Learned estimates of DFT results for known or invented materials (not calculations):

SnHVO3 in Cc by ML-r2SCAN+rVV10 => phonon free energy Fph(1000 K) -165 meV per atom
Ag2CdSiTe4 in #31 by ML-r2SCAN => phonon free energy Fph(1000 K) -518 meV per atom
ErCo(CN)6 in #194 by ML-r2SCAN => phonon free energy Fph(1000 K) -165 meV per atom
CaNi7O8 in P213 by ML-r2SCAN+U => phonon free energy Fph(1000 K) -213 meV per atom
MnB2O4 in #84 by ML-r2SCAN+U => phonon free energy Fph(1000 K) -80 meV per atom
MgRhF4 in #109 by ML-r2SCAN+U => phonon free energy Fph(1000 K) -245 meV per atom
CaMgSi in Pnma by ML-r2SCAN => phonon free energy Fph(1000 K) -330 meV per atom
MgZr2SnN4 in #161 by ML-r2SCAN => phonon free energy Fph(1000 K) -230 meV per atom
W2PdAl in F-43m by ML-r2SCAN => phonon free energy Fph(1000 K) -369 meV per atom
In8Sn2Sb3AsO2 in #146 by ML-r2SCAN+rVV10 => phonon free energy Fph(1000 K) -481 meV per atom
Pa4PN3O4 in #62 by ML-r2SCAN => phonon free energy Fph(1000 K) -260 meV per atom
Cd2LaNbO6 in #7 by ML-r2SCAN => phonon free energy Fph(1000 K) -284 meV per atom
Gd2WO6 in #19 by ML-r2SCAN => phonon free energy Fph(1000 K) -240 meV per atom
Sr3ZnSb2O9 in #2 by ML-r2SCAN => phonon free energy Fph(1000 K) -260 meV per atom
Bi5Sc2O12 in #12 by ML-r2SCAN+U => phonon free energy Fph(1000 K) -287 meV per atom
Ni2CrPd in Fm-3m by ML-r2SCAN => phonon free energy Fph(1000 K) -367 meV per atom